Crystal & Symmetry & System & Method & Result \\
\hline
Cd$_{5}$Mg$_{5}$Te$_{6}$S$_{4}$ & #122 & - & ML-r2SCAN meta-GGA & Tr(κ$_{L}$)/3 of the isotopically pure material at 300 K (BTE, r2SCAN functional) 3.5 W/(m·K) \\
SnIrTe & P21/c & - & ML-r²SCAN+rVV10 & Tr(κ$_{L}$)/3 of the isotopically pure material at 300 K (BTE, r2SCAN functional) 15.9 W/(m·K) \\
SrZrWO6 & P-31c & at 300 K & ML-r2SCAN meta-GGA & monoisotopic lattice thermal conductivity 3.3 W/(m·K) \\
ZnGaPS & P21 & at 300 K & ML-r2SCAN meta-GGA & monoisotopic lattice thermal conductivity 27.5 W/(m·K) \\
Zn$_{3}$SiGe$_{2}$Sb$_{6}$ & #82 & temperature: 300 & ML-r2SCAN meta-GGA & Tr(κ$_{L}$)/3 of the isotopically pure material at 300 K (BTE, r2SCAN functional) 15.3 W/(m·K) \\
Cs2Ni3Te4 & Fmmm & at 300 K & ML-r²SCAN+rVV10 & monoisotopic lattice thermal conductivity 1.33 W/(m·K) \\
YGePO$_{6}$ & #2 & - & ML-r2SCAN meta-GGA & Tr(κ$_{L}$)/3 of the isotopically pure material at 300 K (BTE, r2SCAN functional) 6.9 W/(m·K) \\
Na2Mo3Te4 & P-1 & temperature: 300 & ML-r2SCAN meta-GGA & Tr(κ$_{L}$)/3 of the isotopically pure material at 300 K (BTE, r2SCAN functional) 1.15 W/(m·K) \\
PbSc6O12 & P-1 & - & ML-r2SCAN meta-GGA & Tr(κ$_{L}$)/3 of the isotopically pure material at 300 K (BTE, r2SCAN functional) 4.4 W/(m·K) \\
Li$_{2}$Sr$_{5}$O$_{8}$ & #139 & T = 300 K & ML-r2SCAN meta-GGA & monoisotopic lattice thermal conductivity 3.3 W/(m·K) \\
Mg$_{4}$ZnTe$_{5}$ & #119 & - & ML-r2SCAN meta-GGA & Tr(κ$_{L}$)/3 of the isotopically pure material at 300 K (BTE, r2SCAN functional) 10.4 W/(m·K) \\
Cd$_{2}$Zn$_{3}$MgSe$_{6}$ & #115 & temperature: 300 & ML-r2SCAN meta-GGA & Tr(κ$_{L}$)/3 of the isotopically pure material at 300 K (BTE, r2SCAN functional) 6.5 W/(m·K) \\
Mg$_{2}$Sr$_{2}$O$_{2}$TeSe & #156 & T = 300 K & ML-r2SCAN meta-GGA & monoisotopic lattice thermal conductivity 4.8 W/(m·K) \\
MnSrN$_{2}$ & #14 & T = 300 K & ML-r2SCAN meta-GGA & monoisotopic lattice thermal conductivity 2.29 W/(m·K) \\
Cu$_{5}$TaY$_{2}$Se$_{2}$S$_{6}$ & #11 & T = 300 K & ML-r2SCAN meta-GGA & monoisotopic lattice thermal conductivity 1.04 W/(m·K) \\
NpCaBa$_{2}$O$_{6}$ & #14 & - & ML-r²SCAN+rVV10 & Tr(κ$_{L}$)/3 of the isotopically pure material at 300 K (BTE, r2SCAN functional) 2.28 W/(m·K) \\
Cd$_{8}$SbAs$_{7}$O$_{28}$ & #15 & T = 300 K & ML-r2SCAN meta-GGA & monoisotopic lattice thermal conductivity 1.17 W/(m·K) \\
GaZn$_{3}$TlS$_{6}$ & #160 & - & ML-r2SCAN meta-GGA & Tr(κ$_{L}$)/3 of the isotopically pure material at 300 K (BTE, r2SCAN functional) 5.8 W/(m·K) \\
Rb2AgVS4 & Fddd & at 300 K & ML-r²SCAN+rVV10 & monoisotopic lattice thermal conductivity 0.50 W/(m·K) \\
BeHgS$_{2}$ & #33 & T = 300 K & ML-r2SCAN meta-GGA & monoisotopic lattice thermal conductivity 1.73 W/(m·K) \\
Rh$_{2}$BeSe$_{4}$ & #4 & temperature: 300 & ML-r²SCAN+rVV10 & Tr(κ$_{L}$)/3 of the isotopically pure material at 300 K (BTE, r2SCAN functional) 13.2 W/(m·K) \\
Cu$_{2}$PaRbCsSe$_{4}$ & #62 & T = 300 K & ML-r²SCAN+rVV10 & monoisotopic lattice thermal conductivity 0.83 W/(m·K) \\
Y3In2Fe5O15 & Pnma & at 300 K & ML-r²SCAN+U & monoisotopic lattice thermal conductivity 3.10 W/(m·K) \\
CuYSrS$_{3}$ & #102 & - & ML-r2SCAN meta-GGA & Tr(κ$_{L}$)/3 of the isotopically pure material at 300 K (BTE, r2SCAN functional) 2.06 W/(m·K) \\
Fe$_{2}$InYF$_{12}$ & #148 & T = 300 K & ML-r²SCAN+U & monoisotopic lattice thermal conductivity 2.09 W/(m·K) \\
Ni$_{2}$Ti$_{2}$Ge$_{4}$AsO$_{15}$ & #2 & T = 300 K & ML-r²SCAN+U & monoisotopic lattice thermal conductivity 5.9 W/(m·K) \\
MnPb$_{15}$S$_{48}$ & #8 & - & ML-r²SCAN+rVV10 & Tr(κ$_{L}$)/3 of the isotopically pure material at 300 K (BTE, r2SCAN functional) 0.73 W/(m·K) \\
Al$_{2}$NiF$_{8}$ & #15 & T = 300 K & ML-r²SCAN+U+rVV10 & monoisotopic lattice thermal conductivity 5.1 W/(m·K) \\
magnesium boronitride (Mg$_{3}$BN$_{3}$) & #123 & T = 300 K & ML-r2SCAN meta-GGA & monoisotopic lattice thermal conductivity 15.7 W/(m·K) \\
TlSbSe$_{2}$ & #166 & T = 300 K & ML-r²SCAN+rVV10 & monoisotopic lattice thermal conductivity 0.97 W/(m·K) \\
Mo$_{3}$Sr$_{2}$O$_{8}$ & #59 & temperature: 300 & ML-r2SCAN meta-GGA & Tr(κ$_{L}$)/3 of the isotopically pure material at 300 K (BTE, r2SCAN functional) 7.2 W/(m·K) \\
VMnO$_{3}$Cl & #62 & T = 300 K & ML-r2SCAN meta-GGA & monoisotopic lattice thermal conductivity 2.69 W/(m·K) \\